Estimates, from a fitted model

Columns: ML-estimated volume per atom V₀ [Å³]; ML-estimated ΔH_f [eV atom⁻¹]; ML-estimated indentation hardness [GPa]
BCl7Ga2O4Te4 = 24.8 -1.2 1.6
NaTeH12N4 = 11.15 -0.31 1.0
BrHfS2 = 24.3 -1.6 2.1
SbSe7IF6 = 23.8 -1.0 1.1
C3H7N2O4STe = 11.53 -0.54 1.3
Ba2Cr4CuP3O18 = 12.58 -2.5 7.5
Na6Sr5Ta2Be2N10 = 15.50 -0.9 5.4
V5Se4 = 16.35 -0.80 4.1
Ta6Ba3In2H6O18 = 12.78 -2.4 6.6
Cs3VSe4 = 38.6 -1.2 0.9
RbK8In3As6 = 33.3 -0.58 1.5
RbCuSe4 = 27.5 -0.47 1.2
Rb3GdMo3O12 = 18.42 -2.4 2.8
SmCo2Si2 = 15.21 -0.74 9
Ba2PBr = 37.2 -1.8 1.8
LaS11IB5 = 23.1 -0.77 2.8